Properties predicted by machine learning for materials that may not exist (not calculations).

When the SrHfO3/KTaO3 interface, strained to BiGaO3 (001) is calculated with an ML model of a dielectric-dependent hybrid + spin-orbit coupling (remark: this method failed a lab check), the hole barrier from the first layer into the second is -0.03 eV.
We ran an ML model of a dielectric-dependent hybrid + spin-orbit coupling on the Ba0.5Ca0.5SnO3/Ca0.5Pb0.5ZrO3 interface, strained to SrTiO3 (001) (remark: this method failed a lab check) and found that its hole barrier from the first layer into the second is -1.93 eV.
We ran an ML model of a dielectric-dependent hybrid + spin-orbit coupling on the NaNbO3/Sr0.5Pb0.5Zr0.25Sn0.75O3 interface, strained to GdScO3 (001) (remark: this method failed a lab check) and found that its hole barrier from the first layer into the second is -0.59 eV.
When the CaZrO3/KTaO3 interface, strained to PrScO3 (001) is calculated with an ML model of a dielectric-dependent hybrid + spin-orbit coupling (remark: this method failed a lab check), the hole barrier from the first layer into the second is -0.38 eV.
When β-Al0.5In0.5GaO3/β-Al0.75Ga1.25O3 on β-In0.25Ga1.75O3(010) is calculated with an ML model of a dielectric-dependent hybrid + spin-orbit coupling (remark: this method failed a lab check), the hole barrier from the first layer into the second is 0.14 eV.
When the KTa0.25Nb0.75O3/AgNbO3 interface, strained to K0.5Na0.5Ta0.5Nb0.5O3 (001) is calculated with an ML model of a dielectric-dependent hybrid + spin-orbit coupling (remark: this method failed a lab check), the hole barrier from the first layer into the second is -0.81 eV.
We ran an ML model of a dielectric-dependent hybrid + spin-orbit coupling on the Ba0.5Pb0.5TiO3/K0.5Na0.5Ta0.25Nb0.75O3 interface, strained to LSAT (001) (remark: this method failed a lab check) and found that its hole barrier from the first layer into the second is 1.25 eV.
When β-AlGaO3/β-Ga2O3 on β-Al0.5Ga1.5O3(010) is calculated with an ML model of a dielectric-dependent hybrid + spin-orbit coupling (remark: this method failed a lab check), the hole barrier from the first layer into the second is 0.00 eV.
When β-Al1.5In0.5O3/β-Al0.5In0.25Ga1.25O3 on β-Al0.25In0.25Ga1.5O3(−201) is calculated with an ML model of a dielectric-dependent hybrid + spin-orbit coupling (remark: this method failed a lab check), the hole barrier from the first layer into the second is -0.24 eV.
We ran an ML model of a dielectric-dependent hybrid + spin-orbit coupling on β-Al0.25In0.5Ga1.25O3/β-AlGaO3 on β-Ga2O3(001) (remark: this method failed a lab check) and found that its hole barrier from the first layer into the second is 0.30 eV.
We ran an ML model of a dielectric-dependent hybrid + spin-orbit coupling on the PbTi0.25Ge0.75O3/SrSnO3 interface, strained to SrTiO3 (001) (remark: this method failed a lab check) and found that its hole barrier from the first layer into the second is 1.61 eV.
When BaHf0.75Ti0.25O3/Ba0.5Pb0.5SnO3 on SrTiO3(001) is calculated with an ML model of a dielectric-dependent hybrid + spin-orbit coupling (remark: this method failed a lab check), the hole barrier from the first layer into the second is -0.33 eV.